Estimates, from a fitted model

For each compound: ML-estimated band gap [electronvolts]; ML-estimated volume per atom [Å³]; ML-estimated Debye temperature θ_D [K]
Ca₁.₉Sr₀.₁TiGd₂O₇: 4.01 13.18 476
LiSmSe₂: 2.46 24.0 245
NaAs₀.₉₆O₀.₀₄S₂: 2.26 23.4 228
Al₀.₆₅In₀.₃₅N: 3.44 11.96 632
Sr₀.₉₇Pb₀.₀₃Sb₂H₂F₁₄: 6.09 14.04 220
BrIrN: 1.33 18.65 214
Ni₀.₈₆Ba₀.₁₄O (Fm3̄m): 3.13 10.96 462
Sb₁₅.₈As₀.₂Se₂₁S₃: 1.18 26.7 179
Te₁.₇As₀.₃SO₇: 3.72 14.03 288
NaGeSbS₄: 2.27 24.6 213
KMg0.95Zn0.05P: 1.90 25.1 364
Sn₆H₂O₁₃: 3.70 11.24 468
Sn0.87Ge0.13O2: 3.84 11.49 558
Cs₂K₃LuB₈O₁₆: 5.31 14.51 323
Cu₂GeTeS₂: 1.17 20.9 271
GaSe₀.₅Te₀.₅: 1.67 26.9 193